Crystal & Symmetry & Case & Theory & Remark & Result \\
\hline
tetragonal BaInGa2Cu2TeS4 & No. 121 & - & ML-r²SCAN & - & formation energy from the elements -0.81 eV/atom \\
interface between a-Si0.9Mg0.1O1.9 and 4H-SiC & - & - & ML-r2SCAN with hybrid band edges & a learned potential made the glass; this method failed a lab check & conduction-band offset ΔE_c (insulator relative to the semiconductor) 2.89 eV \\
Mn4AlCdCl14 & P63/mcm & - & ML-r2SCAN+U+rVV10 & - & CBM effective mass 7.1 mₑ \\
hexagonal K5Ga2O5(NO3) & No. 190 & - & ML-r²SCAN & - & shear modulus G 15.7 GPa \\
triclinic Re2SeS3 & No. 2 & missing Se atom (v_Se), growth conditions most conducive to defect formation & ML-r2SCAN with HSE06 band edges & further charges may be stable & formation energy with the Fermi level at midgap 1.75 eV \\
orthorhombic Ca7Sc2O10 & No. 63 & at T = 300 K & ML-r²SCAN & - & isotopically pure κ_ph 7.4 W/m·K \\
monoclinic BaTiN2 & No. 14 & - & ML-HSE06 & - & estimated bandgap energy 2.54 eV \\
VNi3/Ga2AsP(110) contact & - & - & ML-r²SCAN & - & specific interfacial energy 0.81 J/m2 \\